Compound & Symmetry & Functional & Result \\
\hline
Zr$_2$CuN$_3$ & P6$_3$/mmc, hexagonal & ML-HSEsol & ε$_∞$ 8.1 \\
Cs$_2$PSe$_5$ & P$\bar{1}$, triclinic & ML-HSE06 & ε$_∞$ 4.38 \\
Al2BiOF7 & Amm2 & ML-r2SCAN & ε$_∞$ 2.55 \\
NaLaSiC$_4$N$_8$ & P31m, trigonal & ML-r2SCAN & ε$_∞$ 3.26 \\
ordered BeAlZn$_{0.5}$Cd$_{0.5}$AgS$_4$ & P$\bar{1}$, triclinic & ML-HSE06 & ε$_∞$ 5.07 \\
AlScF$_6$ & R$\bar{3}$, rhombohedral & ML-r2SCAN & electronic part of the relative permittivity at the r²SCAN level 2.05 \\
FeY$_6$Ge$_2$S$_{14}$ & P3, trigonal & ML-HSE06 & ε$_∞$ 6.23 \\
MoAgNaO$_4$ & Imma, orthorhombic & ML-r2SCAN & ε$_∞$ 3.84 \\
ordered Hg$_{0.5}$Mg$_{0.5}$Se$_{0.5}$S$_{0.5}$ & R3m, rhombohedral & ML-HSE06 & ε$_∞$ 6.09 \\
Ag$_4$Cu$_{12}$ZnS$_7$ & Ibam, orthorhombic & ML-r2SCAN & ε$_∞$ 11.1 \\
Si$_5$O$_9$Te & P2$_1$, monoclinic & ML-r2SCAN & ε$_∞$ 2.61 \\
ordered K$_2$Te$_{0.5}$Se$_{0.5}$ & C2, monoclinic & ML-r²SCAN and r²SCAN+rVV10 & ε$_∞$ 3.29 \\
Ga$_4$SiC$_4$ & Pmmn, orthorhombic & ML-r2SCAN & electronic part of the relative permittivity at the r²SCAN level 8.3 \\
Mg9Cr2PN9 & P63/mmc & ML-r2SCAN & electronic part of the relative permittivity at the r²SCAN level 7.16 \\
ZnH$_6$C$_5$S$_5$N$_5$ & P2$_1$/c, monoclinic & ML-r2SCAN & ε$_∞$ 3.18 \\
WMnSr$_2$O$_6$ & I4/m, tetragonal & ML-r²SCAN+U and HSE06 & ε$_∞$ 4.39 \\
Pr$_3$Si$_2$S$_8$Br & P$\bar{4}$m2, tetragonal & ML-r2SCAN & ε$_∞$ 5.60 \\
AuSnF$_7$ & Pnma, orthorhombic & ML-HSE06 & ε$_∞$ 2.42 \\
LiBS$_2$ & I$\bar{4}$2d, tetragonal & ML-r2SCAN & electronic part of the relative permittivity at the r²SCAN level 5.12 \\
Gd4B4S11F2 & C2/c & ML-r²SCAN and HSE06 & ε$_∞$ 5.59 \\
ReMgH$_9$ & Cmcm, orthorhombic & ML-r2SCAN & ε$_∞$ 3.45 \\
Al$_2$Te$_3$ & P4$_2$/mnm, tetragonal & ML-HSE06 & ε$_∞$ 6.38 \\
Sc$_2$Ba$_3$H$_6$O$_3$ & R$\bar{3}$c, rhombohedral & ML-HSEsol & ε$_∞$ 4.07 \\
LiCu5P2S8 & Pm & ML-r2SCAN & electronic part of the relative permittivity at the r²SCAN level 7.81 \\
Rb$_3$TeO$_4$F & P$\bar{4}$3m, cubic & ML-r2SCAN & ε$_∞$ 2.27 \\
BaYGa4O7 & C2/m & ML-HSE06 & ε$_∞$ 3.74 \\
PbMgCr2O8 & P-3m1 & ML-r2SCAN & electronic part of the relative permittivity at the r²SCAN level 3.96 \\
Hf$_2$La$_2$O$_5$S$_2$ & Cmcm, orthorhombic & ML-r2SCAN & ε$_∞$ 4.90 \\
Ge$_3$As$_2$Se$_6$ & R$\bar{3}$m, rhombohedral & ML-HSE06 & ε$_∞$ 29.8 \\
SrZnSe$_2$O$_6$ & P2$_1$/c, monoclinic & ML-HSE06 & ε$_∞$ 2.92 \\
Sn$_3$Ba$_{14}$Te$_{12}$ & R3, rhombohedral & ML-r²SCAN and r²SCAN+rVV10 & ε$_∞$ 7.00 \\
W$_2$NdKO$_8$ & I$\bar{4}$, tetragonal & ML-r2SCAN & ε$_∞$ 3.62 \\